Properties predicted by machine learning for real and hypothetical materials (not simulated directly):

Within an ML model of a dielectric-dependent hybrid+SOC, barium titanate/lanthanum scandate on La₀.₅Bi₀.₅LuO₃(001) (remark: this method failed a lab check) is found to have a CBO (LaScO₃ − BaTiO₃) of 2.73 eV.
amorphous As23Si9Te68 was studied in ML-HSE06 (remark: a learned potential made the glass), where its estimated energy gap excluding band tails equals 1.38 eV.
Within ML-r2SCAN and r2SCAN+rVV10, CsRbSiTe₂S [C2/m] is found to have an ε(0) of 6.8.
ordered SrSb₀.₆As₀.₄Pt [P3̄m1] was studied in ML-PBEsol+SOC, where its bulk resistivity at room temperature equals 45.8 μΩ-cm.
Sr₅TeSn₃ [P6₃/mcm] was studied in ML-r²SCAN, where its Drude plasma energy ħΩ_p equals 1.54 eV.
The (211) surface of Dy3Au3As4 [I-43d] was studied in ML-r²SCAN, where its γ_surf equals 0.96 J/m^2.
CaBi₄Si₃O₁₃ [P6₃] was studied in ML-r²SCAN, where its m_h equals 3.2 m₀.
Within ML-HSE06+SOC, cadmium selenide/MgTe₀.₁₈₇₅Se₀.₈₁₂₅ on ZnTe(001) (remark: this method failed a lab check) is found to have a VBO (CdSe − MgSe₀.₈₁₂₅Te₀.₁₈₇₅) of 0.33 eV.
C₁₂H₁₆N₄O₆S [P2₁] was studied in ML-r2SCAN+rVV10, where its average electron effective mass equals 9.1 m₀.
Ga₀.₅Al₀.₅As/In₀.₅Al₀.₁₈₇₅Ga₀.₃₁₂₅As on GaAs(001) was studied in ML-HSE06+SOC (remark: this method failed a lab check), where its CBO (In₀.₅Al₀.₁₈₇₅Ga₀.₃₁₂₅As − Al₀.₅Ga₀.₅As) equals -0.59 eV.
Within ML-G0W0 with spin-orbit coupling, Li₄PaSe₄ (lithium protactinium selenide) [C2/m] is found to have an estimated E_g of 2.36 eV.
Within ML-r²SCAN, SrSn(BO3)2 [R-3] is found to have a bulk modulus K of 119 GPa.